Estimates, from a fitted model

For each compound: ML-estimated volume per atom [Å³]; ML-estimated enthalpy of formation from the elements [eV/atom]; ML-estimated incompressibility [gigapascals]
ZrP$_{2}$Se$_{9}$ 27 -0.48 17.8
ZnSr$_{2}$O$_{3}$ [Immm] 14.9 -2.6 101
CoV$_{2}$Li$_{2}$O$_{7}$ 11.0 -2.3 85
Mn$_{11}$Ce 14.0 -0.07 107
ZnKLiO$_{2}$ 12.9 -1.8 68
Hg$_{3}$PS$_{4}$Cl 24 -0.39 32.9
AlMnMg$_{2}$ 17.6 -0.07 63
NaInGeS4 25 -0.8 24.2
Ce$_{2}$Ag$_{6}$Ge$_{3}$ 20 -0.37 84
WCuIn 16.3 0.16 143
PtCeMg$_{2}$O$_{6}$ 11.4 -2.5 153
RbCa9Ti4O24 13.5 -2.8 94
Ni3GeDy2 16.3 -0.61 114
Fe$_{3}$RbSi$_{2}$ 18.3 -0.14 65
PbBe$_{2}$Er$_{4}$Sr$_{4}$O$_{14}$ 13.4 -3.2 128
La$_{9}$Sb$_{5}$N$_{5}$ 26 -1.4 69